Estimated by a model fitted to DFT

| Formula | Theory | Remark | Interfacial work of separation [J m⁻²] |
|---|---|---|---|
| cubic SiGe(110)/cubic ZnAl₂O₄(110) junction | ML-r²SCAN+rVV10 | - | 1.64 |
| CsCl-type HoHg(111)/tetragonal AgInSe₂(110) junction | ML-r²SCAN+rVV10 | this method failed a lab check: work of separation | 2.3 |
| cubic CoSi₂(110)/orthorhombic AlInN₂(100) [wurtzite (11-20)] junction | ML-r²SCAN+rVV10 | this method failed a lab check: work of separation | 2.29 |
| α-Pt₂Si(100)/cubic YbHg(100) junction | ML-r²SCAN+rVV10 | - | 3.36 |
| Pm-3n V3Sn(100) on Pm-3m ScAl3(100) | ML-r²SCAN+rVV10 | - | 3.29 |
| I4/mmm TiGa3(101) on I4/mcm W2B(211) | ML-r²SCAN+rVV10 | - | 4.03 |
| cubic LaB₆(111)/D03 LaMg₃(111) junction | ML-r²SCAN+rVV10 | - | 1.79 |
| tetragonal WSi₂(001)/β′-NbRu(111) junction | ML-r²SCAN+rVV10 | - | 4.99 |
| bcc Nb(110)/tetragonal Pt₃Ge(112) junction | ML-r²SCAN+rVV10 | - | 4.76 |
| bcc W(110)/monoclinic TaAs₂(201̄) junction | ML-r²SCAN+rVV10 | - | 3.53 |
| CrB-type TaB(001)/fcc Au(100) junction | ML-r²SCAN+rVV10 | - | 3.38 |
| CsCl-type YbIn(100)/cubic CoSi(110) junction | ML-r²SCAN+rVV10 | - | 2.67 |